* rhombohedral Ni<sub>5</sub>Nb(PO<sub>4</sub>)<sub>6</sub> [#146]: ML-r²SCAN+U incompressibility 112 GPa
* monoclinic Ca<sub>2</sub>Pt<sub>2</sub>In<sub>3</sub>Ba [#8]: ML-r2SCAN incompressibility 50.3 GPa
* orthorhombic AuLaSnSeS<sub>2</sub> [#63]: ML-r2SCAN incompressibility 45.9 GPa
* tetragonal Ti<sub>4</sub>NiC<sub>2</sub> [#139]: ML-r2SCAN incompressibility 184 GPa